At the ML-r²SCAN level, the Zr impurity in Al at T = 850 K shows a free energy of segregation to grain boundaries of -0.42 eV.
At the ML-r²SCAN level, the O impurity in Ti at T = 400 K shows a free energy of segregation to grain boundaries of -0.13 eV.
At the ML-r²SCAN level, the Zr impurity in Ti at T = 500 K shows a free energy of segregation to grain boundaries of -0.17 eV.
At the ML-r²SCAN level, the W impurity in Pt at T = 600 K shows a free energy of segregation to grain boundaries of -0.03 eV.
At the ML-r²SCAN level, the N impurity in Mo at T = 800 K shows a free energy of segregation to grain boundaries of -2.10 eV.
According to ML-r²SCAN, the As impurity in Mo at T = 450 K has a free energy of segregation to grain boundaries of -1.28 eV.
At the ML-r²SCAN level, the Se impurity in Co at T = 450 K shows a free energy of segregation to grain boundaries of -0.82 eV.
According to ML-r²SCAN, Cu in Ti at 400 K has a free energy of segregation to grain boundaries of -0.39 eV.
According to ML-r²SCAN, the Ca impurity in Al at T = 400 K has a free energy of segregation to grain boundaries of -1.14 eV.
At the ML-r²SCAN level, the Br impurity in Ni at T = 750 K shows a free energy of segregation to grain boundaries of -1.24 eV.
At the ML-r²SCAN level, the Ge impurity in Ni at T = 900 K shows a free energy of segregation to grain boundaries of -0.36 eV.
At the ML-r²SCAN level, the Ca impurity in Cu at T = 850 K shows a free energy of segregation to grain boundaries of -1.33 eV.